Surrogate-model predictions

1. I4/mcm Ta2B(001) on Fm-3m BaTe(100): estimated r2SCAN+rVV10 (remark: this method failed a lab check: work of separation) separation work 1.17 J/m2
2. film of cubic Na(110) on hexagonal YGa2(0001): estimated r2SCAN+rVV10 separation work 1.36 J/m2
3. film of tetragonal InGaSb2(001) [zincblende (100)] on orthorhombic ZnCl2(010): estimated r2SCAN+rVV10 separation work 0.74 J/m2
4. film of orthorhombic TaB(111) on cubic TaN(100): estimated r2SCAN+rVV10 separation work 3.47 J/m2
5. Ce(111) deposited on orthorhombic perovskite-type SrHfO3(001): estimated r2SCAN+rVV10 (remark: this method failed a lab check: a work of adhesion's change between two substrates) ideal work of separation (W_sep) 1.75 J/m2
6. film of orthorhombic NbB(010) on trigonal SrMg2N2(0001): estimated r2SCAN+rVV10 (remark: this method failed a lab check: work of separation) separation work 2.06 J/m2
7. P63/mmc Tl(10-10) on Pnma IrSi(011): estimated r2SCAN+rVV10 separation work 1.7 J/m2
8. Pm-3m Ti3InN(100) on Fd-3m Fe3O4(100): estimated r2SCAN+rVV10 separation work 4.41 J/m2
9. film of hexagonal InGaO3(0001) on hexagonal K3P(0001): estimated r2SCAN+rVV10 separation work 1.02 J/m2
10. film of trigonal Zr5Te6(10-11) on tetragonal Ba2ZrO4(001): estimated r2SCAN+rVV10 (remark: this method failed a lab check: work of separation) separation work 0.55 J/m2
11. Pm-3m TiIr3(111) on P213 CoSi(111): estimated r2SCAN+rVV10 separation work 4.45 J/m2
12. film of orthorhombic Mo2C(101) on cubic DyH2(111): estimated r2SCAN+rVV10 separation work 2.83 J/m2
13. Al(111) deposited on β-YF3-type YF3(001): estimated r2SCAN+rVV10 (remark: this method failed a lab check: a work of adhesion's change between two substrates) ideal work of separation (W_sep) 0.58 J/m2
14. film of rhombohedral Pd20Te7(01-12) on monoclinic HgCdO2(11-1): estimated r2SCAN+rVV10 (remark: this method failed a lab check: work of separation) separation work 0.98 J/m2
15. Pnma Nb2C(100) on I-42d AgGaTe2(101): estimated r2SCAN+rVV10 (remark: this method failed a lab check: work of separation) separation work 2.28 J/m2
16. film of rhombohedral Sb(0001) on orthorhombic Ir2Si(010): estimated r2SCAN+rVV10 separation work 1.63 J/m2